# Surrogate-model predictions for possibly hypothetical materials (not first-principles results)

ML-r²SCAN+rVV10 with HSE06 band edges run on TmMg(111) [Pm-3m] contact on GeO2(100) [P42/mnm] (remark: this method failed a lab check; 4f levels left out) finished: electron barrier = -0.29 eV
ML-r²SCAN+rVV10 with HSE06 band edges run on film of GaSb(110) [F-43m] on HfS2(0001) [P-3m1] finished: valence offset (film less substrate) = 1.72 eV
ML-r²SCAN+rVV10 run on PbTiO3(110) [Pm-3m]/ZrO2(111) [Fm-3m] (remark: this method failed a lab check) finished: work of separation = 1.64 J/m²
ML-r²SCAN with HSE06 band edges run on Cu2Mg7O9 (I4/mmm, #139), antisite magnesium on the copper sublattice (remark: further charges may be stable) finished: transition level above valence band (0/-1) = 1.91 eV
ML-r²SCAN with HSE06 band edges run on TiGa3/Si(110) contact, with Au segregated at the interface (remark: this method failed a lab check) finished: electron barrier = 0.54 eV
ML-r²SCAN+rVV10 run on yttrium disulfide(302) slab (Pa-3, #205) finished: surface energy = 0.60 J/m²
ML-RPBE run on Gd2CoGe2Pt5 (Fmm2), (110) surface finished: adsorption energy of CO by RPBE = -1.33 eV
ML-r²SCAN run on iridium (Im-3m, #229), dilute solid solution of aluminum finished: heat of solution from its element = -1.78 eV